Output of a DFT surrogate

Calculations on Co2 Rb1 Se2 (Cmmm, orthorhombic) with ML-r2SCAN yield an energy of cohesion of 3.59 eV atom⁻¹.
With ML-r2SCAN, we obtain for Pd13Ga2 (P-1) an energy of cohesion of 4.19 eV atom⁻¹.